Rough figures, taken from calculations and perturbed at random.

Result for C_Ge or C_Si at the interface between Si and the Si0.75Ge0.25(001) substrate (1.66 x 10^14 cm^-2) (remark: the alloy is an ordered stand-in), approximate HSE06 level, segregation energy (from the interior of Si0.75Ge0.25): -0.1 eV.
Approximate r2SCAN segregation energy (from the interior of GaN) for a substitutional Sn impurity (Ga or In site) at the In0.25Ga0.75N/GaN(0001) interface (2.85 x 10^14 cm^-2): about -0.3 eV.
We consider indium occupying Ge or Si lattice sites at the interface of Si0.75Ge0.25 on (110)-oriented silicon (1.19 x 10^14 cm^-2) (remark: the alloy is an ordered stand-in), for which the approximate r2SCAN segregation energy (from the interior of Si0.75Ge0.25) is -0.01 eV.
Going by approximate r2SCAN, the segregation energy (from the interior of InP) for a substitutional N impurity (As or P site) at the In0.5Al0.5As/InP(001) interface (0.72 x 10^14 cm^-2) should be -0.33 eV.
In the approximate HSE06 description of the Si0.5Ge0.5/Ge(001) heterojunction with O incorporated interstitially at the interface (1.55 x 10^14 cm^-2) (remark: the alloy is an ordered stand-in), the segregation energy (from the interior of Ge) is about -1.74 eV.
We report the approximate r2SCAN segregation energy (from the interior of GaAs) for Cd in place of Al or Ga at the interface of Al0.5Ga0.5As on GaAs(001) (1.56×10¹⁴ per cm²) as about 0.01 eV.
Property: segregation energy (from the interior of AlN); system: oxygen substituted for nitrogen at the interface of AlN grown on GaN(0001) (0.71 x 10^14 cm^-2); approximate r2SCAN value: about 0.04 eV.
With exchange and correlation described by approximate r2SCAN, the segregation energy (from the interior of Si0.75Ge0.25) for S in place of Ge or Si at the interface of Si0.75Ge0.25 on Si(001) (1.69×10¹⁴ per cm²) (remark: the alloy is an ordered stand-in) is 0.1 eV.
For a system consisting of an interfacial Tl_Ge or Tl_Si defect in the Ge/Si(111) heterostructure (1.95 x 10^14 cm^-2), the approximate r2SCAN segregation energy (from the interior of Ge) is about 0.1 eV.
In the case of Na in an interfacial interstitial site of the Ge-on-Si(110) heterostructure (1.59 x 10^14 cm^-2), the segregation energy (from the interior of Si) from approximate r2SCAN is -0.4 eV.
This section concerns a substitutional Ge impurity (Al or Ga site) at the AlAs/GaAs(001) interface (0.78 x 10^14 cm^-2), whose segregation energy (from the interior of AlAs) in approximate r2SCAN is about -0.06 eV.
Question: For antimony occupying Ge or Si lattice sites at the interface of Si0.75Ge0.25 on (001)-oriented silicon (1.69 x 10^14 cm^-2) (remark: the alloy is an ordered stand-in), what is the segregation energy (from the interior of Si0.75Ge0.25) in approximate r2SCAN? Answer: about -0.01 eV.
According to approximate HSE06, the segregation energy (from the interior of Ge) for an interfacial Mg_Ge or Mg_Si defect in the Ge/Si(110) heterostructure (1.59 x 10^14 cm^-2) equals about 0.08 eV.
The entry for a substitutional Fe impurity (Ga or In site) at the In0.5Ga0.5As/InP(001) interface (1.43 x 10^14 cm^-2) records the approximate HSE06 segregation energy (from the interior of In0.5Ga0.5As) as about -0.1 eV.
Approximate HSE06 | an interfacial Mg_Ge or Mg_Si defect in the Ge/Si(001) heterostructure (1.69 x 10^14 cm^-2) | segregation energy (from the interior of Ge) | about 0.0 eV
